# ML estimates for real and hypothetical materials (not first-principles results)

ML-HSE06 + SOC run on Zn0.375Cd0.625Se/Si0.0625Ge0.9375 on Zn0.625Cd0.375Se(001) (remark: this method failed a lab check) finished: conduction band lineup (Si₀.₀₆₂₅Ge₀.₉₃₇₅ measured from Zn₀.₃₇₅Cd₀.₆₂₅Se) = 0.1 eV